Estimates, from a fitted model

# ML-estimated band gap energy [electronvolts]; ML-estimated formation enthalpy [eV atom⁻¹]; ML-estimated compression modulus [GPa]; ML-estimated volume per atom [Å^3]; ML-estimated Debye temperature [K]
CeHo$_{3}$S$_{5.76}$Te$_{0.24}$ 1.5, -2.34, 78, 23.4, 277
Na$_{2}$O$_{0.04}$Te$_{0.96}$ 2.3, -1.06, 21.7, 31.0, 217
CsLaGeSe$_{0.12}$S$_{3.88}$ 3.4, -1.54, 23.7, 28.5, 195
Cl$_{0.7}$Hf$_{0.92}$NZr$_{0.08}$ 3.1, -2.05, 77, 16.35, 293
NbBi0.96Nd0.04O4 3.2, -2.26, 98, 13.64, 329
lanthanum magnesium phosphide (LaMg$_{3}$P$_{3}$) 1.1, -1.06, 59, 22.6, 398
silver cadmium fluoride (Ag$_{0.06}$Cd$_{0.94}$F$_{2}$) 5.6, -2.36, 99, 13.24, 319
CdBi4Pb2S8.94Se0.06 1.0, -0.42, 44.2, 24.8, 198